tantalum disilicide (0001) with an AuSn(0001) overlayer by ML-r2SCAN+rVV10 (remark: this method failed a lab check) -> work of separation 2.42 J/m²